Calculated results with some random noise added

ZnS, -1 state of P(i), zinc-blende
functional: approximate HSE06
kinetic barrier to long-range diffusion (in all three dimensions): 0.7 eV